These calculated values have been blurred a little, so none is exact

We ran approximate HSE06 on V_O in baddeleyite (zirconium oxide) and found that its (0/+) level relative to the valence band maximum is 4.38 eV.
We ran approximate HSE06 on the (F_O–H_i) defect complex in α-aluminium oxide in No. 167 and found that its (2−/0) level relative to the valence band maximum is 7.28 eV.